Machine-learning estimates, not calculations

ML-hybrid DFT (HSE06) gives a pair made of a zirconium self-interstitial and an yttrium dopant on a zirconium site in baddeleyite (zirconium dioxide) a binding energy of the complex for Fermi level in the middle of the gap (positive if bound) of 1.22 eV.
ML-hybrid DFT (HSE06) gives a pair made of an oxygen dopant on a silicon site and a nitrogen dopant on a carbon site in 4H-silicon carbide a binding energy of the complex for neutral pair from neutral constituents (positive if bound) of 2.35 eV.
surrogate hybrid DFT (HSE06) predicts that a pair made of a nitrogen dopant on a phosphorus site and a barium dopant on a gallium site in GaP (gallium phosphide) has a binding energy of the complex for Ba_Ga′ + N_P^{×} → (Ba_Ga-N_P)′ (positive if bound) of 0.93 eV.
estimated hybrid DFT (HSE06) gives a pair made of lithium in an interstitial position and a phosphorus dopant on a cerium site in fluorite cerium dioxide (remark: shallow levels aren't counted) a charge-state transition level (-2/0) under the CBM of 0.34 eV.